Machine-learning estimates, not calculations

α-quartz SiO2, Ca on Si's site next to interstitial H | ML-estimated HSE06 | pair binding energy (Ca_Si(-1) + H_i(+1) → Ca_Si–H_i(0)) 2.79 eV
bulk 2H-WS2, Ti on W's site next to a vacancy of S | surrogate HSE06 (remark: shallow levels aren't counted) | (-1/-2) level measured from the valence band maximum 0.74 eV
HfZrO4 (Pc), In on the Zr site paired with a N_i interstitial, an ordered alloy | ML-HSE06 | E_B (neutral) 2.28 eV
HfO2 (Pca21), Lu_Hf substitution beside Lu at a Hf site | ML-estimated HSE06 (remark: shallow levels aren't counted) | +1/0 thermodynamic level (from VBM) 0.47 eV
InGaZnO4 (P2/m), P on the In site paired with a vacant O site, an ordered alloy | ML-HSE06 | complex binding energy with E_F at mid-gap -0.32 eV
4H-SiC (P63mc), F at a site normally held by C with an extra Be atom between lattice sites as its nearest neighbour | ML-predicted HSE06 (remark: shallow levels aren't counted) | +2/+1 thermodynamic level (from VBM) 1.26 eV
AlAs (F-43m), S_As–V_As complex in the 0 charge state, zinc-blende | ML-estimated HSE06 | migration energy 3.03 eV
β-Ga2O3, Hf_Ga-N_i complex | ML-HSE06 (remark: shallow levels aren't counted) | +1/0 thermodynamic level (from VBM) 2.05 eV
hexagonal BN, Mg substituting for B next to Nb substituting for B | estimated HSE06 | binding energy (positive if they attract) (between neutral defects) 2.71 eV
monoclinic ZrO2, Ba on Zr's site next to Cl on O's site | ML-predicted HSE06 (remark: shallow levels aren't counted) | thermodynamic charge transition level (+3/+1) from the valence band 0.75 eV
β-Si3N4, Ti on the Si site next to Zr substituting for Si | ML-predicted HSE06 (remark: shallow levels aren't counted) | transition level for -1/-2 relative to the VBM 4.7 eV
sapphire (Al2O3), single Nb atom replacing Al next to the O vacancy | estimated HSE06 (remark: shallow levels aren't counted) | ε(+4/+2) measured down from the conduction band edge 5.74 eV
cubic diamond (C), nearest-neighbour pair of the F interstitial and substitutional N on the C site | ML-estimated HSE06 (remark: shallow levels aren't counted) | depth of the 0/-1 level below the CBM 0.68 eV
wurtzite GaN (P63mc), nearest-neighbour configuration of one As atom in place of a host N atom and the Zr-on-Ga substitution | estimated HSE06 | E_B (neutral) -0.14 eV
SiGe, ordered as zinc blende (the real alloy is random), substitutional Ca on the Si sublattice next to a Cu atom at an interstitial site | ML-HSE06 (remark: shallow levels aren't counted) | transition level for +1/0 relative to the VBM 0.14 eV
zinc-blende InP, interstitial Na atom paired with Al on the In sublattice at nearest-neighbour distance | ML-predicted HSE06 | defect-pair binding energy for Al_In(0) + Na_i(+1) → Al_In–Na_i(+1) -0.03 eV
2H-WSe2, potassium in place of one tungsten atom next to a titanium atom occupying a tungsten site | ML-estimated HSE06 (remark: shallow levels aren't counted) | transition level above valence band (-2/-3) 1.2 eV
zinc-blende ZnS, Be-on-Zn substitution next to the Zn interstitial | ML-estimated HSE06 (remark: shallow levels aren't counted) | +2/0 thermodynamic level (from VBM) 2.32 eV
sinoite (Si₂N₂O), complex of manganese at an interstitial site and vanadium at an interstitial site | estimated HSE06 hybrid DFT (remark: shallow levels aren't counted) | (0/-1) defect level above the top of the valence band 5.45 eV
rock-salt MgO, nearest-neighbor pair of a Li_i interstitial and a boron atom occupying a magnesium site | estimated HSE06 (remark: shallow levels aren't counted) | transition level for +2/+1 relative to the VBM 5.2 eV
wurtzite AlN, As occupying one Al site directly beside interstitial K | estimated HSE06 (remark: shallow levels aren't counted) | transition level for -1/-2 relative to the VBM 5.47 eV
rutile GeO2, sodium at a germanium site beside manganese substituting for germanium | ML-predicted HSE06 (remark: shallow levels aren't counted) | energy of the -1/-2 transition above the valence band top 1.62 eV
zinc-blende GaSb, complex of substitutional Ga on the Sb site and an interstitial N atom at nearest-neighbour separation | surrogate HSE06 (remark: shallow levels aren't counted) | +1/0 level relative to the VBM 0.12 eV
CaF2 (Fm-3m), Li replacing a Ca atom next to S substituting for F | estimated HSE06 | neutral-state association energy 4.04 eV
3C-GaP, vacancy on the gallium site beside tungsten substituting for gallium | ML-predicted HSE06 | binding energy (positive if they attract) (W_Ga(+1) + v_Ga(-3) → W_Ga–v_Ga(-2)) 1.28 eV
α-BeO, 1NN complex of La substituting for Be with interstitial Ni | surrogate HSE06 | complex binding energy for total charge +3 -1.19 eV
CdTe (F-43m), Mn migration by the interstitial mechanism, zinc-blende, charge +1 | estimated r2SCAN | diffusion barrier 0.49 eV
2H-MoS2 (P63/mmc), P_Mo-Si_S complex | ML-estimated HSE06 (remark: shallow levels aren't counted) | +1/0 ionization level above the VBM 0.07 eV
zinc-blende GaAs, vacancy of As next to interstitial Cr | ML-predicted HSE06 (remark: shallow levels aren't counted) | energy of the +2/+1 transition above the valence band top 0.09 eV
silicon, Zn substituting for Si beside an Y atom occupying a Si site | ML-predicted HSE06 | stabilization energy of the pair in Y_Si(0) + Zn_Si(0) → Y_Si–Zn_Si(0) 1.98 eV
TiO2 (P42/mnm), Br in interstitial configuration, q = +3, rutile | ML-estimated r2SCAN | hopping barrier for long-range diffusion 1.18 eV
cubic BAs, Sn_B substitution beside an As atom occupying a B site | estimated HSE06 | defect-pair binding energy for As_B(0) + Sn_B(+1) → As_B–Sn_B(+1) 0.01 eV